Estimated by a model fitted to DFT

Immm Na2PtO2(001) on P213 RuSi(100) | surrogate r2SCAN+rVV10 | W_sep 1.1 J m⁻²
Fm-3m ScSb(100) on Pm-3m Pd3Sn(100) | surrogate r2SCAN+rVV10 | W_sep 3.05 J m⁻²
trigonal InSiTe₃ (0001)/cubic BAs (111)B | surrogate r2SCAN+rVV10 | W_sep 0.41 J m⁻²
LaPO₄ (010)–CuPd (110) interface | surrogate r2SCAN+rVV10 (remark: this method failed a lab check: a work of adhesion's change between two substrates) | W_sep 0.74 J m⁻²
BiOCl (001)–Cu (111) interface | surrogate r2SCAN+rVV10 (remark: this method failed a lab check: a work of adhesion's change between two substrates) | W_sep 0.44 J m⁻²
W (100) [Im3̄m]/cubic ThGe (100) | surrogate r2SCAN+rVV10 | W_sep 4.58 J m⁻²
orthorhombic CuSe₂ (010)/orthorhombic Ta₃N₅ (001) | surrogate r2SCAN+rVV10 (remark: this method failed a lab check: work of separation) | W_sep 0.92 J m⁻²
orthorhombic Ni₂Si (001)/cubic Ta₃Al₂C (110) | surrogate r2SCAN+rVV10 | W_sep 4.52 J m⁻²
PdCoO₂ (011̄2)–Pb (111) interface | surrogate r2SCAN+rVV10 (remark: this method has passed no lab check, and failed one on pairs that react) | W_sep 1.24 J m⁻²
P63/mmc V2AlC(10-10) on Fm-3m CsF(100) | surrogate r2SCAN+rVV10 (remark: this method failed a lab check: work of separation) | W_sep 0.39 J m⁻²
ReB₂ (101̄0)–Pd (001) interface | surrogate r2SCAN+rVV10 (remark: this method has passed no lab check, and failed one on pairs that react) | W_sep 4.78 J m⁻²
P63/mmc Hf(10-10) on Immm Ti3B4(001) | surrogate r2SCAN+rVV10 | W_sep 3.53 J m⁻²
tetragonal IrO₂ (110)/tetragonal Sr₄As₂O (101) | surrogate r2SCAN+rVV10 (remark: this method failed a lab check: work of separation) | W_sep 1.94 J m⁻²
P4/mmm MnPt(001) on P63/mmc Ru(10-10) | surrogate r2SCAN+rVV10 | W_sep 4.84 J m⁻²
trigonal SiTe₂ (101̄0)/cubic GaAs (100) | surrogate r2SCAN+rVV10 (remark: this method failed a lab check: work of separation) | W_sep 0.7 J m⁻²
orthorhombic Ti₆Ge₅ (110)/tetragonal HfO₂ (100) | surrogate r2SCAN+rVV10 (remark: this method failed a lab check: work of separation) | W_sep 1.54 J m⁻²
TiO₂ (110) [P4₂/mnm]/cubic Xe (100) | surrogate r2SCAN+rVV10 | W_sep 0.14 J m⁻²
P-3m1 Ag2F(10-10) on P4/mmm PdHg(110) | surrogate r2SCAN+rVV10 | W_sep 1.41 J m⁻²
P-6m2 WN(0001) on Pm-3m FeNi3(111) | surrogate r2SCAN+rVV10 | W_sep 5.43 J m⁻²
trigonal Ti₃O (0001)/cubic PrH₂ (111) | surrogate r2SCAN+rVV10 | W_sep 2.32 J m⁻²
baddeleyite-structured HfO₂ (111)–Pb (001) interface | surrogate r2SCAN+rVV10 (remark: this method failed a lab check: a work of adhesion's change between two substrates) | W_sep 0.45 J m⁻²
ZrSi (111)–Hf (0001) interface | surrogate r2SCAN+rVV10 (remark: this method has passed no lab check, and failed one on pairs that react) | W_sep 3.45 J m⁻²
hexagonal MoP (101̄0)/tetragonal NbTe₄ (100) | surrogate r2SCAN+rVV10 | W_sep 0.62 J m⁻²
tetragonal TiGa₃ (101)/trigonal Pr₂O₃ (0001) | surrogate r2SCAN+rVV10 (remark: this method failed a lab check: work of separation) | W_sep 1.39 J m⁻²
monoclinic MoO₂ (010)/orthorhombic MgSiN₂ (010) | surrogate r2SCAN+rVV10 (remark: this method failed a lab check: work of separation) | W_sep 1.93 J m⁻²
tetragonal ZnCN₂ (100)/orthorhombic RuAs₂ (010) | surrogate r2SCAN+rVV10 | W_sep 0.67 J m⁻²
ZrC (110)–Li (110) interface | surrogate r2SCAN+rVV10 (remark: this method has passed no lab check, and failed one on pairs that react) | W_sep 2.35 J m⁻²
cubic NdZn (100)/cubic LaZn (110) | surrogate r2SCAN+rVV10 | W_sep 2.09 J m⁻²
Fm-3m LiI(100) on I4/mmm Ba2HfS4(001) | surrogate r2SCAN+rVV10 | W_sep 0.44 J m⁻²
Cmcm Hf3AlN(001) on P6/mmm HfB2(10-11) | surrogate r2SCAN+rVV10 | W_sep 3.21 J m⁻²
cubic Ti₃AlN (100)/rhombohedral Bi (011̄2) | surrogate r2SCAN+rVV10 | W_sep 1.74 J m⁻²
tetragonal Mo₅Si₃ (110)/cubic V₃Si (110) | surrogate r2SCAN+rVV10 | W_sep 5.58 J m⁻²